Compound  Space group  Case  Functional  Remark  Result
orthorhombic EuTmCuS₃  Cmcm  neutral europium vacancy, Eu-rich chemical potentials  ML-r2SCAN+rVV10  -  defect formation enthalpy ΔHf 3.6 eV
KGeN  P63mc  -  ML-HSE  -  ε∞ 5.7
non-crystalline Si₀.₄₇Zr₀.₁₈Nb₀.₁₈B₀.₁₇O₂.₀₀₅  -  -  ML-r²SCAN  a learned potential made the glass  εs 8
orthorhombic NaScGeO₄  Pnma  -  ML-r²SCAN  -  static dielectric constant 10
non-crystalline Si₀.₅Al₀.₄Ca₀.₁OxNy (N/(N+O) = 0.2)  -  -  ML-r2SCAN+rVV10  a learned potential made the glass  E_form -2.7 eV per atom
Na2TaWO6  R32  -  ML-HSE  -  estimated band gap 0.0 eV
crystalline TaWN₂ gate electrode on HfO₂  -  -  ML-r²SCAN  a learned potential made the glass; this method failed a lab check  effective gate work function φm,eff 4.6 eV
body-centered cubic elemental ruthenium  -  isolated Mn solute atom  ML-r²SCAN  -  enthalpy of solution from the pure element -0.2 eV